Crystal	Space group	Case	Functional	Remark	Result
WO$_{3}$	R$\bar{3}$c	O monovacancy (VO)	ML-r2SCAN with HSE06 band edges	further charges may be stable	transition level above valence band (+1/0) 2.53 eV
Ra$_{2}$ThTiIn$_{2}$P$_{6}$	P$\bar{1}$	-	ML-r²SCAN	-	electronic permittivity by r2SCAN 10.9